bilayer OsZnTeO6 / ML-r²SCAN+rVV10 (remark: this method failed a lab check) / work of separation 0.504 J/m²
bilayer NiBr2O6 / ML-r²SCAN+rVV10 (remark: this method failed a lab check) / work of separation 0.489 J/m²
GeTe3 (2L) / ML-r²SCAN+rVV10 (remark: this method failed a lab check) / work of separation 0.383 J/m²
NbTe4I (2L) / ML-r²SCAN+rVV10 (remark: this method failed a lab check) / work of separation 0.284 J/m²
WCu2Te4 (2L) / ML-r²SCAN+rVV10 (remark: this method failed a lab check) / work of separation 0.338 J/m²
NbMoS4 (2L) / ML-r²SCAN+rVV10 (remark: this method failed a lab check) / work of separation 0.379 J/m²
NbRhTe4 (2L) / ML-r²SCAN+rVV10 (remark: this method failed a lab check) / work of separation 0.367 J/m²
Hf3Te2 (2L) / ML-r²SCAN+rVV10 (remark: this method failed a lab check) / work of separation 0.459 J/m²
Ta2I (2L) / ML-r²SCAN+rVV10 (remark: this method failed a lab check) / work of separation 0.422 J/m²
bilayer VMnTe3 / ML-r²SCAN+rVV10 (remark: this method failed a lab check) / work of separation 0.376 J/m²
GeTe (2L) / ML-r²SCAN+rVV10 (remark: this method failed a lab check) / work of separation 0.343 J/m²
CoO(OH) (2L) / ML-r²SCAN+rVV10 (remark: this method failed a lab check) / work of separation 0.877 J/m²
AgInS2Se6 (2L) / ML-r²SCAN+rVV10 (remark: this method failed a lab check) / work of separation 0.290 J/m²
CrPSe4 (2L) / ML-r²SCAN+rVV10 (remark: this method failed a lab check) / work of separation 0.266 J/m²
NbOsTe4 (2L) / ML-r²SCAN+rVV10 (remark: this method failed a lab check) / work of separation 0.374 J/m²
bilayer SnPS3 / ML-r²SCAN+rVV10 (remark: this method failed a lab check) / work of separation 0.241 J/m²
AcTe2Se (2L) / ML-r²SCAN+rVV10 (remark: this method failed a lab check) / work of separation 0.361 J/m²
Pt2SbTe2 (2L) / ML-r²SCAN+rVV10 (remark: this method failed a lab check) / work of separation 0.559 J/m²
HfNbS6 (2L) / ML-r²SCAN+rVV10 (remark: this method failed a lab check) / work of separation 0.334 J/m²
ZrTiS4 (2L) / ML-r²SCAN+rVV10 (remark: this method failed a lab check) / work of separation 0.296 J/m²
ScOBr (2L) / ML-r²SCAN+rVV10 (remark: this method failed a lab check) / work of separation 0.213 J/m²
FeC2N2S2 (2L) / ML-r²SCAN+rVV10 (remark: this method failed a lab check) / work of separation 0.217 J/m²
VSe3 (2L) / ML-r²SCAN+rVV10 (remark: this method failed a lab check) / work of separation 0.369 J/m²